hexagonal Al1 Ga1 Mn3 Ta1 (No. 191) by ML-PBEsol -> estimated energy gap 0.00 eV
monoclinic Cr1 Cu1 Se3 Si1 (No. 11) by ML-r2SCAN -> conduction-band effective mass 1.60 m0
crystalline Ti3ScC4 on amorphous ZrO2 with 7 O/nm² between them by ML-r2SCAN (remark: a learned potential made the glass) -> unrelaxed work of separation 3.75 J m⁻²
Cd2Mg5S5Te2 (#31), samarium substituting for magnesium by ML-r2SCAN+rVV10 with HSE06 band edges (remark: further charges may be stable; 4f levels left out) -> trap level Et − Ev (+/0) 2.41 eV
tetragonal Hg2 Mg3 Se11 Te3 (No. 119) by ML-r2SCAN+rVV10 -> direction-averaged phonon thermal conductivity of the isotopically pure crystal at 300 K from the Boltzmann transport equation with r2SCAN 0.67 W/(m·K)
amorphous Sc52Se48 oxynitride with 37% N by an ML model of a learned potential -> density ρ 4.14 g cm⁻³
TlDyTe4 (P4/nbm), neutral Te vacancy, Te-rich by ML-r2SCAN+rVV10 -> formation enthalpy 0.92 eV
hexagonal Ga2 Y1 (No. 191), (11-20) slab by ML-r2SCAN+rVV10 -> E_vac − EF 4.32 eV
RbBaPS4 (Pnma) by ML-HSE06 -> high-frequency dielectric constant 3.82
AlAs0.8125Sb0.1875–In0.5Ga0.5As0.75P0.25 heterointerface (substrate: GaAs(001)) by ML-HSE06 with spin–orbit coupling (remark: this method failed a lab check) -> band offset VBM(AlAs0.8125Sb0.1875) − VBM(In0.5Ga0.5As0.75P0.25) -0.21 eV
cubic As4 La3 Sr1 (No. 221) by ML-r2SCAN+rVV10 -> ωp 2.79 eV
cubic In16 Pd15 (No. 225), (110) slab by an ML model of the study of adsorption in HSE06+D4 (starting from r2SCAN's structures) -> E_ads(F) from HSE06+D4 -0.39 eV
tetragonal Au3 In1 Sb2 (No. 139), neutral vacancy on the Sb sublattice (V_Sb), Sb-rich by ML-r2SCAN -> formation enthalpy 0.80 eV
tetragonal As1 Ga2 P1 (No. 115), (210) slab by ML-r2SCAN -> surface energy per unit area 0.93 J m⁻²
amorphous B42Al33Ti25 oxide by ML-r2SCAN+rVV10 (remark: a learned potential made the glass) -> density ρ 2.83 g cm⁻³
orthorhombic Mn4 O3 V2 W3 (No. 65), (001) slab by ML-r2SCAN+rVV10 -> E_vac − EF 4.38 eV